Properties predicted by machine learning for known or invented materials

Q: What does ML-DFT (PBEsol) give for the (010) surface of BaLa2Te3 [Immm, orthorhombic]?
A: The vacuum work function is 2.63 eV.

Task: estimate the ML-r2SCAN meta-GGA result for a neutral Ta vacancy in Ta3Se4 [Immm] (Ta-rich).
Answer: formation enthalpy 0.27 eV

Q: What does ML-r²SCAN+rVV10 give for amorphous Ta48Sm24Ti22Y6 oxide (remark: a learned potential made the glass)?
A: The Young's modulus is 101 GPa.

Q: What does ML-HSE06 hybrid DFT give for a substitutional Si impurity at the As site (SiAs) in lithium hexafluoroarsenate (LiAsF6) [R-3, rhombohedral] (remark: further charges may be stable)?
A: The transition level ε(0/-) measured from the VBM is 2.42 eV.

Q: What does ML-r²SCAN+rVV10 give for K(110) on top of ZrO2(111) (baddeleyite type) (remark: this method failed a lab check)?
A: The reversible work per unit area to separate the interface into two free surfaces is 0.44 J m⁻².

Q: What does ML-r2SCAN meta-GGA give for amorphous Ti0.57Mg0.27Al0.16O0.54N0.74 (remark: a learned potential made the glass)?
A: The static dielectric constant ε0 is 23.2.

Q: What does ML-r²SCAN+rVV10 with HSE06 band edges give for monolayer TiS3 on Cu(111) (remark: this method failed a lab check)?
A: The Schottky barrier Φn is 0.19 eV.

Q: What does ML-r²SCAN+rVV10 with HSE06 band edges give for a Se vacancy (VSe) in AgSe3TeTl [P21/m, monoclinic] (in the growth environment that most promotes this defect) (remark: further charges may be stable)?
A: The formation energy (EF = Eg/2) is 0.83 eV.

Task: estimate the ML-HSE06 + SOC result for the InGaAs (37.5% In)/InAsP (93.75% P) heterojunction, (110) orientation, at the in-plane lattice constant of In0.875Al0.125P (remark: this method failed a lab check).
Answer: hole barrier from In0.375Ga0.625As into InAs0.0625P0.9375 0.37 eV

Task: estimate the ML-r2SCAN meta-GGA result for an isolated Ge solute atom in aluminum (Al).
Answer: enthalpy of dissolution of the solute from its elemental form 0.68 eV

Q: What does ML-r2SCAN meta-GGA give for Ag2LaSbSn [P3, trigonal]?
A: The modulus of rigidity (G) is 26.3 GPa.

Q: What does an ML model of the study of a defect (r²SCAN+rVV10, against HSE06's band edges) give for an interstitial H atom (H_{i}) in N3Sr2V [Cmcm, orthorhombic] (remark: further charges may be stable)?
A: The mid-gap defect formation energy in the most favourable chemical-potential limit is 0.24 eV.